ML estimates for possibly hypothetical materials:

Calculations on MnRh4Al3 (#47) with ML-r2SCAN meta-GGA yield a hyperbolic window width of 0.000 eV. Calculations on Ir15ZnSn4 (P4/mmm) with ML-r2SCAN meta-GGA yield a hyperbolic window width of 0.000 eV.